| Compound | Space group | Theory | Magnitude of the spin polarization at the Fermi level [%] |
|---|---|---|---|
| Mn2NiSe | I4/mmm | ML-r2SCAN+rVV10 | 0 |